# Estimates from a network trained on simulations (not calculations)

Si on O's site in Sr4Nb2O9 (P63/m) was studied in ML-HSE06 (remark: further charges may be stable), where its transition level above valence band (+1/0) equals 3.63 eV.